Estimates for ideal, clean interfaces

orthorhombic BiTi8O7(010)/monoclinic HfSe3(101); ML-estimated r2SCAN+rVV10 (remark: this method failed a lab check: work of separation); work of separation W_sep 0.74 J m⁻²